Compound & Symmetry & Theory & Shear elastic modulus [GPa] \\
\hline
KYCd4P4 & P-3m1 & ML-r2SCAN+rVV10 & 32.4 \\